Values estimated by a neural network for possibly hypothetical materials (not calculations):

compound  symmetry  system  method  ionization energy [eV]
calcium monotelluride (110) surface  Fm-3m  from the bulk band edges  ML-DFT-HSE06  5.0
NiCs<sub>2</sub>F<sub>4</sub> (001) surface  Cmce  from the bulk band edges  ML-DFT-HSE06  6.8
Li4Bi2W2O11  P2/c  (11-1) surface, from the bulk band edges  ML-DFT-HSE06  6.9
BeHg<sub>3</sub>O<sub>4</sub> (100) surface  P-43m  from the bulk band edges  ML-DFT-HSE06  6.3